Rough figures, taken from calculations and perturbed at random

α-tin monoxide (P4/nmm), V_Sn-V_Sn pair by approximate HSE06 (remark: v_Sn–v_Sn(-4) may not be converged) => Eb for V_Sn²⁻ + V_Sn²⁻ -> (V_Sn–V_Sn)⁴⁻ (energy cost of separating the pair) -0.52 eV
α-aluminum oxide (R-3c), La_Al-Ca_Al pair by approximate HSE06 => acceptor ionization energy (0/-) 1.37 eV
rhombohedral perovskite LAO, Mg_Al by approximate HSE06 => acceptor ionization energy (0/-) -0.05 eV
diamond cubic silicon (Fd-3m), Fe_i-Au_Si pair by approximate HSE06 => Eb for neutral pair from neutral constituents (energy cost of separating the pair) 0.72 eV